Predictions of a model fitted to DFT for real and hypothetical materials:

Task: estimate the ML-r2SCAN meta-GGA result for orthorhombic Zr7Al8Fe6Pd (space group #65).
Answer: predicted energy gap 0.00 eV